# Estimates from a network trained on simulations for possibly hypothetical materials

S in Pt at 650 K was studied in ML-r2SCAN, where its ΔG<sub>seg</sub> at grain boundaries equals -1.2 eV.
Within ML-r2SCAN, the Mo host with B solute at T = 450 K is found to have a ΔG<sub>seg</sub> at grain boundaries of -3.0 eV.
Within ML-r2SCAN, the Al host with W solute at T = 700 K is found to have a ΔG<sub>seg</sub> at grain boundaries of -0.4 eV.
Within ML-r2SCAN, the Co host with Cr solute at T = 550 K is found to have a ΔG<sub>seg</sub> at grain boundaries of -0.2 eV.
the Ta host with Ca solute at T = 600 K was studied in ML-r2SCAN, where its ΔG<sub>seg</sub> at grain boundaries equals -1.2 eV.
Within ML-r2SCAN, the Ru host with Y solute at T = 800 K is found to have a ΔG<sub>seg</sub> at grain boundaries of -1.1 eV.
the Ni host with B solute at T = 650 K was studied in ML-r2SCAN, where its ΔG<sub>seg</sub> at grain boundaries equals -1.6 eV.
the W host with B solute at T = 900 K was studied in ML-r2SCAN, where its ΔG<sub>seg</sub> at grain boundaries equals -3.4 eV.
Within ML-r2SCAN, Au in Ta at 900 K is found to have a ΔG<sub>seg</sub> at grain boundaries of -0.5 eV.
the Pt host with Hf solute at T = 600 K was studied in ML-r2SCAN, where its ΔG<sub>seg</sub> at grain boundaries equals -0.1 eV.
Within ML-r2SCAN, the Al host with Mg solute at T = 700 K is found to have a ΔG<sub>seg</sub> at grain boundaries of -0.3 eV.
Within ML-r2SCAN, F in Pd at 550 K is found to have a ΔG<sub>seg</sub> at grain boundaries of -0.7 eV.
the Al host with Sn solute at T = 700 K was studied in ML-r2SCAN, where its ΔG<sub>seg</sub> at grain boundaries equals -0.7 eV.
Within ML-r2SCAN, Ba in Ru at 700 K is found to have a ΔG<sub>seg</sub> at grain boundaries of -1.9 eV.
the Pt host with Mg solute at T = 850 K was studied in ML-r2SCAN, where its ΔG<sub>seg</sub> at grain boundaries equals 0.1 eV.
Within ML-r2SCAN, the Al host with Tl solute at T = 900 K is found to have a ΔG<sub>seg</sub> at grain boundaries of -0.7 eV.
the Pt host with Cd solute at T = 800 K was studied in ML-r2SCAN, where its ΔG<sub>seg</sub> at grain boundaries equals -0.2 eV.
Within ML-r2SCAN, C in W at 400 K is found to have a ΔG<sub>seg</sub> at grain boundaries of -2.8 eV.
Within ML-r2SCAN, the Al host with Hf solute at T = 900 K is found to have a ΔG<sub>seg</sub> at grain boundaries of -0.3 eV.
Within ML-r2SCAN, the Al host with Mg solute at T = 900 K is found to have a ΔG<sub>seg</sub> at grain boundaries of -0.3 eV.
the Ir host with Zn solute at T = 850 K was studied in ML-r2SCAN, where its ΔG<sub>seg</sub> at grain boundaries equals -0.3 eV.
Te in Ru at 600 K was studied in ML-r2SCAN, where its ΔG<sub>seg</sub> at grain boundaries equals -1.0 eV.
the Co host with Tc solute at T = 800 K was studied in ML-r2SCAN, where its ΔG<sub>seg</sub> at grain boundaries equals -0.2 eV.
Within ML-r2SCAN, Pb in Ir at 850 K is found to have a ΔG<sub>seg</sub> at grain boundaries of -1.3 eV.